Surrogate-model predictions

ML-estimated HSE run on wurtzite ZnO (P63mc), C on O's site next to F on O's site finished: binding energy E_b ((C_O-F_O)^0 formed from C_O^- + F_O^+, positive if bound) = 0.63 eV
ML-HSE run on c-In2O3, defect pair of substitutional magnesium on the indium site and substitutional silver on the indium site (Mg_In–Ag_In) finished: binding energy E_b ((Ag_In-Mg_In)^+ formed from Ag_In^+ + Mg_In^0, positive if bound) = 0.91 eV
surrogate HSE run on bixbyite Y2O3, defect pair of a sodium interstitial defect and substitutional scandium on the yttrium site (Na_i–Sc_Y) (remark: shallow levels aren't counted) finished: (+/0) charge transition level above the VBM = 5.15 eV
estimated HSE run on wurtzite AlN, defect pair of substitutional yttrium on the aluminum site and substitutional iron on the aluminum site (Y_Al–Fe_Al) (remark: shallow levels aren't counted) finished: (0/-) charge transition level above the VBM = 3.32 eV
ML-predicted HSE run on diamond cubic Si (Fd-3m), interstitial Co next to interstitial Mn finished: binding energy E_b (p-type limit, E_F = E_v, positive if bound) = -0.34 eV
ML-estimated HSE run on cuprite Cu2O, defect pair of the oxygen vacancy and substitutional silicon on the oxygen site (V_O–Si_O) finished: binding energy E_b ((Si_O-V_O)^0 formed from Si_O^0 + V_O^0, positive if bound) = 0.29 eV
ML-r²SCAN run on GaSb (F-43m), Pd migration by the interstitial mechanism, zinc-blende, charge 0 finished: migration barrier = 0.32 eV
ML-predicted r²SCAN run on InP (F-43m), Cd migration by the vacancy mechanism, zinc-blende, on In's site, paired with a vacancy of In, charge -4 finished: migration barrier = 1.76 eV